compound	functional	VBM of the film relative to the substrate [eV]
Amm2 KNbO3(100) on Fm-3m NiO(100)	ML-r2SCAN+rVV10 with HSE06 band edges	-1.75